Machine-learning estimates, not calculations

Q: What does surrogate r2SCAN+rVV10 give for the Cd(0001)/ZrSiO<sub>4</sub>(100) interface (remark: this method failed a lab check: a work of adhesion's change between two substrates)?
A: The work of separation is 0.51 J/m².